Surrogate-model predictions

Fm-3m NaI(100) on I-4 BAsO4(100) by ML-predicted r²SCAN+rVV10 -> work of separation W_sep 0.24 J m⁻²
P63/mcm Ti5Si3(10-10) on P4/mbm Hf3Si2(100) by ML-predicted r²SCAN+rVV10 -> work of separation W_sep 3.63 J m⁻²
P63/mmc Ti(0001) on I-42m Cu2CdSiTe4(001) by ML-predicted r²SCAN+rVV10 (remark: this method failed a lab check: work of separation) -> work of separation W_sep 2.48 J m⁻²
MgCu2(111) (Fd-3m) with a Zr3Al3C5(0001) (P63/mmc) overlayer by ML-predicted r²SCAN+rVV10 -> work of separation W_sep 3 J m⁻²
F-43m TmNiSb(110) on I4/mmm Ba2PbO4(001) by ML-predicted r²SCAN+rVV10 -> work of separation W_sep 1.84 J m⁻²
Al(001)/C54-structured TiSi2(010) interface by ML-predicted r²SCAN+rVV10 (remark: this method has passed no lab check, and failed one on pairs that react) -> work of separation W_sep 2.58 J m⁻²
Cmcm Pd3Te2(010) on Pm-3m AuZn(110) by ML-predicted r²SCAN+rVV10 -> work of separation W_sep 1.87 J m⁻²
Nb(110) (Im-3m) with a Hf(0001) (P63/mmc) overlayer by ML-predicted r²SCAN+rVV10 -> work of separation W_sep 4.13 J m⁻²